# Values estimated by a neural network for known or invented materials (not first-principles results)

Formula	Symmetry	Case	Functional	Remark	Result
Sr3InO	Imma	-	ML-r²SCAN	-	estimated E_gap 0.0 eV
Ho2O2Te (holmium oxide telluride)	P-3m1	-	ML-r²SCAN	-	static dielectric constant ε0 15
Y3Bi5O12	I-43m	-	ML-r²SCAN	-	static dielectric constant ε0 20
SrIrW3Se12	P312	-	ML-HSE06+D3	-	formation enthalpy -0.6 eV/atom
NaCuAl2	R-3m	(01-18) surface	ML-r²SCAN	-	surface formation energy 0.7 J/m2
Cr2WO6	P42/mnm	-	ML-r2SCAN+U, with HSE06's ε∞	-	static dielectric constant ε0 17
Sr3Zr4O9	C2	-	ML-HSE06	-	estimated E_gap 0.7 eV
Fe2Rh6Ir	C2/m	-	ML-r2SCAN, quasi-harmonic to first order	-	average linear CTE at 300 K (r2SCAN) 9 10⁻⁶/K
junction between InP and Hg0.1875Zn0.8125Se0.875Te0.125, coherently strained to (001)-oriented InP	-	-	ML-HSE06 with spin–orbit coupling	this method failed a lab check	VBO (InP − Hg0.1875Zn0.8125Se0.875Te0.125) 0.0 eV
CoNb2O6	P42/mnm	(110) surface, from the bulk band edges	ML-HSE06	-	ionization potential (IP) 7.9 eV
SrSeO3	P21/m	(010) surface, from the bulk band edges	ML-r²SCAN	-	ionization potential (IP) 6.6 eV
K3ZrOF5	I4mm	-	ML-r²SCAN	-	hole effective mass 6 m_0